According to ML-r2SCAN+rVV10 with HSE06 band edges, single-layer antimonene/Pt(100) (remark: this method failed a lab check) has a Schottky barrier Φ<sub>n</sub> of 0.99 eV.